Estimates, from a fitted model

For each compound: ML-estimated band gap [eV]; ML-estimated thermal conductivity [W/(m K)]; ML-estimated Debye temperature [kelvins]; ML-estimated formation enthalpy [eV atom⁻¹]; ML-estimated shear modulus G [GPa]
NiGa1.98Al0.02S4 is 1.53 5.3 280 -0.8 24.9
Ba3O19Ta7 is 3.63 2.53 370 -3.2 70
As2O8RbSb is 3.84 3.58 310 -1.6 26.5
Ta0.8Nb1.2NiO6 is 2.95 2.90 490 -2.6 81
CuSbPbS1.6Se1.4 is 1.04 0.54 190 -0.36 18.3
Al1.77Ga0.23O3 is 8.09 11.6 920 -3.3 142
KAs2 is 1.23 1.18 190 -0.41 9.0
BrI6Mg3Na is 4.60 0.57 140 -1.3 8.3
KNb0.86Ta0.14O3 is 3.23 3.28 450 -2.8 60
Ni3As4O3 is 1.26 15.2 360 -0.79 55
LiIn0.98Fe0.02O2 is 3.64 5.7 470 -2.0 58
BaTi4(PO4)6 (R-3) is 3.53 2.95 540 -2.9 53
Sr2CoSe10 is 1.28 0.70 200 -0.76 16.2
Bi3InO9Te is 2.79 1.34 300 -1.4 46.5
V0.05Fe0.95BiTeO6 is 2.32 4.11 390 -1.4 60
CdSe0.95O0.05 is 1.66 3.87 180 -0.73 15.1
Na4MgBiTe is 0.90 0.96 200 -0.67 12.5
CsHf1.44W0.56O6 is 3.58 1.52 320 -3.0 51
Mn0.93Fe0.07O (#186) is 3.48 4.32 440 -2.0 42.7
Sr4Cu3NiC2N6 is 1.62 2.37 320 -0.56 34.7
Bi2Cl5 is 3.25 0.58 150 -1.0 10.7
AgAs2SbSe6 (#148) is 1.31 0.68 170 -0.15 13.2
BaS4SrTi is 2.49 1.01 240 -2.0 18.5
La3WF0.06Cl2.94O6 is 3.87 1.54 320 -3.2 43.3